# Surrogate-model predictions (not first-principles results)

Crystal	Symmetry	Case	Functional	Isotopically pure average lattice thermal conductivity at room temperature (r2SCAN, BTE) [W/m-K]
SiAs$_2$Se$_5$	#14	temperature: 300	ML-r2SCAN+rVV10	0.85